{"compound": "Pd(110)/ML Bi2Se3 contact", "method": "ML-r²SCAN+rVV10 with HSE06 band edges", "remark": "this method failed a lab check", "Schottky barrier height for electrons [eV]": -0.43}
{"compound": "amorphous Si0.54Al0.38Sc0.08O1.77", "method": "ML-r²SCAN", "remark": "a learned potential made the glass", "energy of formation per atom [eV per atom]": -3.04}